Surrogate-model predictions

Crystal & Theory & Ideal work of separation (W_sep) [J m⁻²] \\
\hline
P6/mmm MgB2(0001) on Pnma SrRuO3(100) & surrogate r2SCAN+rVV10 & 3.2 \\
Pnnm CuSe2(010) on Pnma NiSi(111) & surrogate r2SCAN+rVV10 & 1.9 \\
cubic HfN (100)/hexagonal HfB2 (0001) interface & surrogate r2SCAN+rVV10 & 3.7 \\
Pc Ag2ZnSiS4(010) on P-3m1 HfSe2(0001) & surrogate r2SCAN+rVV10 & 0.3 \\